Estimated by a model fitted to DFT

Compound  Functional  Remark  Work per unit area to separate the interface into two free surfaces [J m-2]
NbIr(110) [P4/mmm]/CaI2(0001) [P-3m1] interface  surrogate r²SCAN+rVV10  this method failed a lab check: work of separation  0.3
I-42m Cu2CdGeTe4(001) on F-43m AlAs(100)  surrogate r²SCAN+rVV10  -  0.9